O2TiSe3 in C2/m, monoclinic was studied in ML-r2SCAN, where its hole mass equals 0.6 m_e.
melt-quenched amorphous silicon aluminum boron oxide (Si0.4Al0.36B0.24O1.7) was studied in ML-r2SCAN+rVV10 (remark: a learned potential made the glass), where its formation energy equals -2.9 eV/atom.
Fm-3m Au(110) on Fm-3m LaP(100) was studied in ML-r2SCAN+rVV10 with HSE06 band edges (remark: this method failed a lab check), where its electron barrier equals -0.4 eV.
a-Zr-La (5 at.% La, balance Zr, 2.985 g/cm3) was studied in ML-r2SCAN+rVV10 (remark: a learned potential made the glass), where its formation energy equals 0.3 eV/atom.
Within ML-r2SCAN+rVV10, the LaI2 bilayer (remark: this method failed a lab check) is found to have a work of separation of 0.21 J/m².
Within ML-r2SCAN, the HfSiO4/Zn3La interface (remark: a learned potential made the glass; this method failed a lab check) is found to have an effective work function of 3.7 eV.
Within ML-r2SCAN, La2Pt2O7 in Fd-3m (remark: without LO-TO splitting) is found to have a highest zone-center phonon of 629 cm⁻¹.
melt-quenched amorphous zirconium lanthanum niobium aluminum oxide (Zr0.37La0.32Nb0.18Al0.13O1.865) was studied in ML-r2SCAN with HSE06's shift (remark: a learned potential made the glass; this method failed a lab check), where its predicted Tauc gap equals 4.7 eV.
Mg8CoAg2 in Immm was studied in ML-r2SCAN, where its plasma frequency equals 4.3 eV.
Within ML-r2SCAN+rVV10 with HSE06 band edges, CuPN2(101) [I-42d] contacted by NbRu(111) [P4/mmm] (remark: this method failed a lab check) is found to have an electron barrier of 1.9 eV.
The (1 1 0) face of ZrTaGa2 in Pnma, orthorhombic was studied in ML-RPBE, where its adsorption energy of O by RPBE equals -2.0 eV.
Within ML-r2SCAN, AlRh4Ir in C2/c, monoclinic is found to have a formation energy of -0.3 eV per atom.
amorphous Si62Ca38 oxynitride with 44% N was studied in ML-r2SCAN+rVV10 (remark: a learned potential made the glass), where its Young's modulus equals 110 GPa.
the AlAs0.6875Sb0.3125/InAs0.5Sb0.5 heterojunction grown on InAs(001) was studied in ML-HSE06+SOC (remark: this method failed a lab check), where its electron barrier from the first layer into the second equals -0.6 eV.
Within ML-r2SCAN+U, Ca8MoSe7O24 in R-3m, rhombohedral (remark: without LO-TO splitting) is found to have a highest zone-center phonon of 874 cm⁻¹.
Within ML-r2SCAN+U, the (100) surface of NdMn3Fe4O12 in Im-3 (remark: 4f levels left out) is found to have an ionization energy of 5.2 eV.
melt-quenched amorphous hafnium magnesium oxide (Hf0.64Mg0.36O1.64) was studied in ML-r2SCAN with HSE06's shift (remark: a learned potential made the glass; this method failed a lab check), where its predicted Tauc gap equals 5.6 eV.
Within ML-r2SCAN, Y2TiO5 in P3m1 (temperature: 300) is found to have a mean lattice thermal conductivity with one isotope of each element at 300 K by the Boltzmann equation in r2SCAN of 6 W/(m K).
A dilute Al solute in In in I4/mmm was studied in ML-r2SCAN, where its heat of solution from its element equals 0.6 eV.
Within ML-r2SCAN, the (1 1 1) face of Rh7Ge in Fm-3m, cubic is found to have a surface energy of 1.9 J/m².
K2BaPbBi2 in Pmc2_1, orthorhombic was studied in ML-r2SCAN+rVV10, where its electron effective mass equals 0.26 electron masses.
Within ML-r2SCAN, the (112) surface of Cr2Fe5Ag5Ge5Ir3 in P4/mmm is found to have a work function of 4.5 eV.
Within ML-r2SCAN, the Lu–Gd antisite pair in Gd2LuO2 in I4/mmm, tetragonal (charge: 0) is found to have an energy to exchange two nearby atoms of 0.6 eV.
Within ML-r2SCAN, CsRbEu2P2 in P6_3/mmc, hexagonal is found to have a shear modulus of 11 GPa.